Estimates, from a fitted model

Columns: ML-estimated coefficient of thermal expansion [10⁻⁶/K]; ML-estimated shear modulus [gigapascals]; ML-estimated enthalpy of formation [eV/at.]; ML-estimated melting point [K]
Ba$_{0.6}$Zn$_{0.4}$KF$_{2.8}$O$_{0.1}$ is 21.7 24.8 -3.33 1147
Ba$_{3}$Sn$_{2}$SO$_{9}$ is 12.3 49.6 -2.48 1646
ZrC$_{0.864}$Ge$_{0.096}$ is 7.3 148 -1.05 3180
CrC$_{6}$S$_{6}$ is 16.4 6.9 0.24 633
Ba$_{2.99}$La$_{0.01}$Sb$_{2}$ is 17.8 15.3 -1.19 1622
Tb6Te2O15 is 8.2 77 -3.09 2229
Li2Si6O13 is 8.5 50 -3.06 1464
Cu2Si5Ag12O18 is 8.7 20.7 -1.43 1137
SmLuO3 is 8.5 79 -3.85 2514
CdBr is 38.0 9.0 -0.80 699
Si$_{2}$Bi$_{2}$O$_{7}$ is 8.2 44.0 -2.27 1301
SmCuSb$_{2}$ is 15.2 28.5 -0.74 1417
Nd$_{3}$AlC$_{2}$ is 9.2 42.9 -0.45 1711
Co0.3Cu0.7O is 11.2 42.2 -0.93 1389
V$_{2}$Cl is 16.8 35.6 -0.73 1500
Ge3N3.03As0.97 is 4.8 70 -0.10 1432
NdCuAl$_{0.3}$Ge$_{1.7}$ (space group Cmcm) is 14.3 52 -0.66 1431